Estimates, from a fitted model

For each compound: ML-estimated heat conductivity [W/(m K)]; ML-estimated bulk modulus B [GPa]; ML-estimated melting point [kelvins]
NaY₇W₂O₁₇: 1.9 139 2134
NaNdTi₂S₆: 0.9 57 1311
LiAlS₂: 10 50 1498
Yb₀.₄₆Sc₁.₅₄Si₂O₇: 5.3 165 2095
Y₃V₅O₁₂: 5.7 172 2208
RbInTe₂: 0.9 17.4 1044
InCl₃: 1.7 13.4 681
KYMo2O8: 3.1 61 1405
AlTlS₃: 0.9 23.4 924
KLaSi₂O₆: 1.9 66 1606
Zn₀.₀₃Ru₀.₉₇O₂: 24 273 1713
Zn₀.₉Cd₀.₁S: 6.6 75 1731